Q: What does ML-HSE06 give for amorphous Sb44Mg26La23Al7 oxide (remark: a learned potential made the glass)?
A: The predicted gap with tail states is 4.29 eV.

Q: What does ML-HSE06 give for glassy Ge₀.₂Si₀.₁₃Se₀.₆₇ (remark: a learned potential made the glass)?
A: The predicted gap without tail states is 2.42 eV.

Task: estimate the ML-HSE06 result for glassy Ge₀.₁₃Sb₀.₂₆Te₀.₃₁Se₀.₃ (remark: a learned potential made the glass).
Answer: predicted gap without tail states 1.57 eV

Task: estimate the ML-r²SCAN result for glassy La₀.₃₈Al₀.₃₇Y₀.₂Si₀.₀₅O₁.₅₂₅ (remark: a learned potential made the glass).
Answer: predicted gap with tail states 4.16 eV

Q: What does ML-r²SCAN+D3 give for glassy Ga₀.₄₈Se₀.₅₂ (remark: a learned potential made the glass)?
A: The predicted gap without tail states is 2.03 eV.

Task: estimate the ML-HSE06 result for glassy Ge₀.₃₁As₀.₁₄S₀.₅₅ (remark: a learned potential made the glass).
Answer: predicted gap without tail states 2.50 eV

Task: estimate the ML-r²SCAN result for glassy Ge₀.₆₁Ta₀.₃₉O₂.₁₉₅ (remark: a learned potential made the glass).
Answer: predicted gap with tail states 3.86 eV

Task: estimate the ML-r²SCAN result for glassy Al₀.₄₉Si₀.₂₉La₀.₂₂O₁.₆₄₅ (remark: a learned potential made the glass).
Answer: predicted gap with tail states 4.30 eV

Task: estimate the ML-HSE06 result for amorphous Si60Al35Ta5 oxide (remark: a learned potential made the glass).
Answer: predicted gap with tail states 5.55 eV

Q: What does ML-r²SCAN give for amorphous Si51La26Sr23 oxide (remark: a learned potential made the glass)?
A: The predicted gap with tail states is 4.45 eV.

Q: What does ML-HSE06 give for glassy SiScOxNy (Si:Sc = 80:20, O:N = 91:9) (remark: a learned potential made the glass)?
A: The predicted gap with tail states is 4.89 eV.

Q: What does ML-HSE06 give for glassy Ge₀.₁₁Sb₀.₂₇Te₀.₆₂ (remark: a learned potential made the glass)?
A: The predicted gap without tail states is 1.20 eV.

Task: estimate the ML-r²SCAN result for amorphous Ge82Ta18 oxynitride with 28% N (remark: a learned potential made the glass).
Answer: predicted gap with tail states 2.56 eV

Task: estimate the ML-HSE06 result for glassy Sb₀.₂Se₀.₁₂S₀.₆₈ (remark: a learned potential made the glass).
Answer: predicted gap without tail states 2.02 eV

Task: estimate the ML-r²SCAN result for glassy Si₀.₈₇Mg₀.₁₃O₁.₈₇ (remark: a learned potential made the glass).
Answer: predicted gap with tail states 4.72 eV

Task: estimate the ML-r²SCAN result for glassy Sr₀.₆₆Si₀.₁₉Y₀.₁₅O₁.₂₆₅ (remark: a learned potential made the glass).
Answer: predicted gap with tail states 3.51 eV

Task: estimate the ML-HSE06 result for amorphous Si70Ta23La7 oxide (remark: a learned potential made the glass).
Answer: predicted gap with tail states 5.31 eV

Task: estimate the ML-HSE06 result for glassy Ge₀.₂₂Si₀.₁₈Se₀.₆ (remark: a learned potential made the glass).
Answer: predicted gap without tail states 2.38 eV

Task: estimate the ML-HSE06 result for amorphous Si45Y20Mg19Al16 oxide (remark: a learned potential made the glass).
Answer: predicted gap with tail states 5.61 eV

Task: estimate the ML-r²SCAN result for amorphous Al56La24Sr14Te6 oxide (remark: a learned potential made the glass).
Answer: predicted gap with tail states 3.77 eV

Task: estimate the ML-r²SCAN result for glassy YGeOxNy (Y:Ge = 63:37, O:N = 68:32) (remark: a learned potential made the glass).
Answer: predicted gap with tail states 3.03 eV

Task: estimate the ML-HSE06 result for amorphous Si71Al29 oxynitride with 32% N (remark: a learned potential made the glass).
Answer: predicted gap with tail states 4.70 eV

Q: What does ML-r²SCAN give for glassy Ga₀.₆Al₀.₂₃La₀.₁₇O₁.₅ (remark: a learned potential made the glass)?
A: The predicted gap with tail states is 3.59 eV.

Q: What does ML-r²SCAN give for glassy ScTaTiOxNy (Sc:Ta:Ti = 76:19:5, O:N = 92:8) (remark: a learned potential made the glass)?
A: The predicted gap with tail states is 3.22 eV.